Machine-learning estimates, not calculations

Task: estimate the ML-predicted r²SCAN+rVV10 result for P63/mmc Ti2GaC(0001) on Pnma IrSi(010).
Answer: interfacial work of separation 5.07 J/m^2

Q: What does ML-predicted r²SCAN+rVV10 give for P63/mmc Co(0001) on P63/mmc VP(10-10)?
A: The interfacial work of separation is 3.32 J/m^2.

Task: estimate the ML-predicted r²SCAN+rVV10 result for the vanadium aluminum carbide (0001) [P6_3/mmc]/calcium carbonate (10-11) [R-3c] interface (remark: this method failed a lab check: work of separation).
Answer: interfacial work of separation 0.93 J/m^2

Q: What does ML-predicted r²SCAN+rVV10 give for the PtIn2(111) [Fm-3m]/HfIr3(110) [Pm-3m] interface?
A: The interfacial work of separation is 3.43 J/m^2.

Q: What does ML-predicted r²SCAN+rVV10 give for Pm-3m KMgH3(100) on P21/c NdS2(100)?
A: The interfacial work of separation is 0.42 J/m^2.

Task: estimate the ML-predicted r²SCAN+rVV10 result for the W5Si3-structured pentamolybdenum trisilicide (101)–gold(001) interface (remark: this method has passed no lab check, and failed one on pairs that react).
Answer: interfacial work of separation 2.92 J/m^2

Q: What does ML-predicted r²SCAN+rVV10 give for the platinum diselenide (0001) [P-3m1]/tungsten carbide (11-20) [P-6m2] interface?
A: The interfacial work of separation is 1.38 J/m^2.

Q: What does ML-predicted r²SCAN+rVV10 give for the cobalt disilicide (111) [Fm-3m]/Ta6S(001) [C2/c] interface?
A: The interfacial work of separation is 4.13 J/m^2.

Q: What does ML-predicted r²SCAN+rVV10 give for the titanium disilicide (001) (C54 type)–thallium(0001) interface (remark: this method has passed no lab check, and failed one on pairs that react)?
A: The interfacial work of separation is 1.25 J/m^2.

Task: estimate the ML-predicted r²SCAN+rVV10 result for the nickel germanide (001) [Pnma]/iron diphosphide (010) [Pnnm] interface (remark: this method failed a lab check: work of separation).
Answer: interfacial work of separation 2.17 J/m^2

Task: estimate the ML-predicted r²SCAN+rVV10 result for the silver indium sulfide (101) [I-42d]/zinc indium telluride (100) [I-4] interface.
Answer: interfacial work of separation 0.53 J/m^2

Q: What does ML-predicted r²SCAN+rVV10 give for the PrHg(111) [Pm-3m]/NbRh3(100) [Pm-3m] interface?
A: The interfacial work of separation is 3.33 J/m^2.